Estimates from a network trained on simulations for real and hypothetical materials:

Calculations on I4/mmm SrGa₄ (101)/P4/mbm rubidium tetrafluoroaluminate (100), lattice match 2 with ML-r2SCAN+rVV10 (remark: this method failed a lab check) yield a work of separation of 0.52 J/m². With ML-r2SCAN+rVV10, we obtain for R3m Sb₂TeSe₂ (0001)/P6₃22 barium aluminate (0001) (remark: this method failed a lab check) a work of separation of 0.37 J/m². Calculations on Fm3̄m lithium bromide (110)/Fm3̄m calcium sulfide (100) with ML-r2SCAN+rVV10 (remark: this method failed a lab check) yield a work of separation of 0.48 J/m². With ML-r2SCAN+rVV10, we obtain for Fm3̄m rubidium chloride (100)/Fd3̄m carbon (111) (remark: this method failed a lab check) a work of separation of 0.53 J/m². With ML-r2SCAN+rVV10, we obtain for Fm3̄m tantalum nitride (100)/Pm3̄m Na₃OCl (100) (remark: this method failed a lab check) a work of separation of 1.54 J/m². With ML-r2SCAN+rVV10, we obtain for Fm3̄m thorium dioxide (110)/Pa3̄ ruthenium diselenide (100) (remark: this method failed a lab check) a work of separation of 0.64 J/m². Calculations on Fm3̄m silver (100)/Pm3̄m ThRh₃ (111) with ML-r2SCAN+rVV10 (remark: this method failed a lab check) yield a work of separation of 2.68 J/m². With ML-r2SCAN+rVV10, we obtain for Fm-3m BaO(100) on Pnma Sr2Sn(101) (remark: this method failed a lab check) a work of separation of 0.78 J/m². Calculations on C2/m cobalt monogermanide (100)/P4₁2₁2 silica (001), lattice match 4 with ML-r2SCAN+rVV10 (remark: this method failed a lab check) yield a work of separation of 1.65 J/m². With ML-r2SCAN+rVV10, we obtain for Fm3̄m thorium monophosphide (100)/R3m IGZO (112̄0) (remark: this method failed a lab check) a work of separation of 1.97 J/m². With ML-r2SCAN+rVV10, we obtain for R3m barium titanate (112̄0)/P6₃/mmc molybdenum ditelluride (0001) (remark: this method failed a lab check) a work of separation of 0.34 J/m². With ML-r2SCAN+rVV10, we obtain for I4₁/a BaAu₂O₄ (110)/P6₃/mmc titanium (0001) (remark: this method failed a lab check) a work of separation of 6.34 J/m².